Rough figures, taken from calculations and perturbed at random.

At the approximate r2SCAN+rVV10 with HSE06 band edges level, the band offset VBM(PbI2) − VBM(GaTe) for GaTe on PbI2 (remark: this method failed a lab check: barrier for holes) is about -0.8 eV.
For a bilayer with WSi2N4 on top of antimonene (remark: this method failed a lab check: barrier for holes), we find the approximate r2SCAN+rVV10 with HSE06 band edges band offset VBM(antimonene) − VBM(WSi2N4) to be 1.0 eV.
We report the approximate r2SCAN+rVV10 with HSE06 band edges band offset VBM(MoSeTe) − VBM(PtSeTe) for a bilayer with PtSeTe on top of MoSeTe (remark: this method failed a lab check: barrier for holes) as 0.48 eV.
Here the band offset VBM(In2Se3-oct) − VBM(GaGeTe) for a bilayer with GaGeTe on top of In2Se3-oct (remark: unreliable, as it has next to no gap; this method failed a lab check: barrier for holes) is given by approximate r2SCAN+rVV10 with HSE06 band edges as -0.4 eV.
Modelling a bilayer with WSSe on top of Mo0.5W0.5S2 (remark: this method failed a lab check: barrier for holes) with approximate r2SCAN+rVV10 with HSE06 band edges, one finds that the band offset VBM(Mo0.5W0.5S2) − VBM(WSSe) is about -0.17 eV.
With approximate r2SCAN+rVV10 with HSE06 band edges, the band offset VBM(HfS2) − VBM(PbI2) for a bilayer with PbI2 on top of HfS2 (remark: this method failed a lab check: barrier for holes) is about -0.2 eV.
Approximate r2SCAN+rVV10 with HSE06 band edges | a bilayer with PdS2 on top of InSe (remark: this method failed a lab check: barrier for holes) | band offset VBM(InSe) − VBM(PdS2) | -0.79 eV
Within approximate r2SCAN+rVV10 with HSE06 band edges, the band offset VBM(WSe2) − VBM(GaS) for a bilayer with GaS on top of WSe2 (remark: this method failed a lab check: barrier for holes) comes to about 1.9 eV.
The approximate r2SCAN+rVV10 with HSE06 band edges result for the band offset VBM(SnS) − VBM(Bi2Se3) of Bi2Se3 on SnS (remark: unreliable, as it has next to no gap; this method failed a lab check: barrier for holes) is about 1.05 eV.
With approximate r2SCAN+rVV10 with HSE06 band edges, the band offset VBM(CdPSe3) − VBM(HfS2) for HfS2 on CdPSe3 (remark: this method failed a lab check: barrier for holes) is about 0.85 eV.
The value we adopt for the approximate r2SCAN+rVV10 with HSE06 band edges band offset VBM(PtSe2) − VBM(Bi2Se3) of Bi2Se3 on PtSe2 (remark: this method failed a lab check: barrier for holes) is about 0.56 eV.
Here the band offset VBM(CdI2) − VBM(phosphorene) for a bilayer with phosphorene on top of CdI2 (remark: this method failed a lab check: barrier for holes) is given by approximate r2SCAN+rVV10 with HSE06 band edges as -1.14 eV.
The predicted band offset VBM(BN) − VBM(YOBr) for a bilayer with YOBr on top of BN (remark: this method failed a lab check: barrier for holes), using approximate r2SCAN+rVV10 with HSE06 band edges, is 1.54 eV.
For a bilayer with Mo0.5W0.5S2 on top of PtTe2 (remark: this method failed a lab check: barrier for holes), the band offset VBM(PtTe2) − VBM(Mo0.5W0.5S2) at the approximate r2SCAN+rVV10 with HSE06 band edges level of theory is 1.7 eV.
Result for a bilayer with LaOCl on top of ZrSe2 (remark: this method failed a lab check: barrier for holes), approximate r2SCAN+rVV10 with HSE06 band edges level, band offset VBM(ZrSe2) − VBM(LaOCl): about 2.25 eV.
